Properties predicted by machine learning for known or invented materials

ML-HSE06 gives a (11-20)-oriented surface of Ga2LaO4Y in P-6m2, No. 187 (from the bulk band edges) an electron affinity (EA) of 1.80 eV.
ML-HSE06 predicts that a (130)-oriented surface of As2CuLi2O7 in C2/c, No. 15 (from the bulk band edges) has an electron affinity (EA) of 4.21 eV.
ML-r²SCAN predicts that a (111)-oriented surface of lithium rhodanide in Pnma, No. 62 (from the bulk band edges) has an electron affinity (EA) of 2.06 eV.
ML-HSE06 gives a (201)-oriented surface of Cu2GeS3TeZn in Cm, No. 8 (from the bulk band edges) an electron affinity (EA) of 4.68 eV.
ML-r²SCAN predicts that the (110) surface of BaRhAgH6 in F-43m (from the bulk band edges) has an electron affinity (EA) of 2.64 eV.
ML-HSE06 predicts that a (010)-oriented surface of AlGa3O6 in P-1, No. 2 (from the bulk band edges) has an electron affinity (EA) of 3.40 eV.
ML-HSE06 gives a (10-14)-oriented surface of Mg2NiSe4Zn in R3m, No. 160 (from the bulk band edges) an electron affinity (EA) of 3.96 eV.
ML-r²SCAN gives a (001)-oriented surface of AgAl3As2S2 in P-4m2, No. 115 (from the bulk band edges) an electron affinity (EA) of 3.27 eV.